A fitted model's guesses for real and hypothetical materials (not first-principles results).

Crystal	Symmetry	System	Method	Remark	Result
Al0.5625Ga0.4375As0.6875P0.3125–Hg0.3125Cd0.6875S0.3125Se0.6875 heterointerface on a (001) In0.625Ga0.375Sb substrate	-	-	ML-HSE06 + SOC	this method failed a lab check	electron barrier from the first layer into the second -0.5 eV
Ga3CoSbPdAu6	P2/m	-	ML-r2SCAN	-	plasma frequency 5.0 eV
B3O3F3	C2	-	ML-r2SCAN+rVV10	-	hole mass 4 m_e
Ca2PN3	Cmc21	-	ML-r2SCAN	-	hole mass 1.3 m_e
Zn0.6875Mg0.3125S0.625Te0.375/In0.25Al0.0625Ga0.6875As on In0.375Ga0.625As(001)	-	-	ML-HSE06 + SOC	this method failed a lab check	hole barrier from the first layer into the second -0.6 eV
RbReF6	R-3m	-	ML-r2SCAN	-	hole mass 21 m_e
La7Zn2CoSb4(2 1 1)	Pbam	-	ML-r2SCAN+rVV10	-	surface energy 0.9 J/m2
boron in nickel at 900 K	-	-	ML-r2SCAN	-	free energy of segregation to grain boundaries -1.6 eV
SrLa2Zn2ThO8(1 0 1)	P4/mmm	-	ML-r2SCAN	-	surface energy 0.9 J/m2
amorphous Mg62Y29Si9 oxide	-	-	ML-HSE06	a learned potential made the glass	estimated gap with tail states 4.8 eV
Rb4Sr2BiSbF16	P21/c	-	ML-r2SCAN	-	electronic permittivity by r2SCAN 2.2
InGaP (25% In)–AlAsP (68.75% P) heterointerface on a (110) GaAs0.75P0.25 substrate	-	-	ML-HSE06 + SOC	this method failed a lab check	electron barrier from the first layer into the second -0.4 eV
double perovskite Sr2CaWO6	P21/c	vacancy on the W sublattice (V_W)	ML-r2SCAN with HSE06 band edges	further charges may be stable	transition level above valence band (0/-1) 2.3 eV
KNbO3–NaTa0.75Nb0.25O3 heterointerface on a (001) SrTiO3 substrate	-	-	an ML model of a dielectric-dependent hybrid + SOC	this method failed a lab check	electron barrier from the first layer into the second 0.9 eV
Zr4PN2	Cmcm	neutral vacancy on the N sublattice (V_N), N-rich chemical potentials	ML-r2SCAN	-	formation energy 3.7 eV
Sr2BeO3(1 0 1)	Pnma	from the bulk band edges	ML-HSE06	-	ionization potential 4.5 eV